Estimates for ideal, clean interfaces

## cubic CaSe (100) with a cubic TiN (100) overlayer
ML-r2SCAN+rVV10 results
remark: this method failed a lab check: work of separation
ideal work of separation (W<sub>sep</sub>): 0.63 J/m2

## cubic NaBr (100) with a trigonal SrMg<sub>2</sub>Sb<sub>2</sub> (0001) overlayer
ML-r2SCAN+rVV10 results
ideal work of separation (W<sub>sep</sub>): 0.43 J/m2